Machine-learning estimates for known or invented materials (not first-principles results):

With ML-r2SCAN shifted to the HSE06 gap+SOC, we obtain for the potassium lead indium chloride KPbInCl6 (P312, no. 149) a real part of the refractive index at 589 nm with the electric field perpendicular to c of 1.84.